Estimated by a model fitted to DFT

[ML-HSE06] 4H-SiC, nearest-neighbor pair of a P atom occupying a Si site and As substituting for C (remark: shallow levels aren't counted): location of ε(+2/0) above the valence band edge = 2.55 eV